Approximate values from a learned model for possibly hypothetical materials (not calculations):

According to ML-r2SCAN with HSE06's shift, glassy Hf0.73Al0.24Sc0.03O1.86 (remark: a learned potential made the glass; this method failed a lab check) has a n at 633 nm of 2.02.
According to ML-r2SCAN+U, Mo2OBr2 [C2/m] has a hole eff. mass (c direction) of 1.8 m_0.